Values estimated by a neural network for possibly hypothetical materials (not simulated directly)

O32ScTa8Y7 [C2]; ML-r²SCAN; shear modulus of elasticity 70 GPa
MgP2 [P4_32_12], sulfur substituting for phosphorus; ML-DD-RSH-CAM (remark: further charges may be stable); (0/-) charge transition level above the VBM 1.8 eV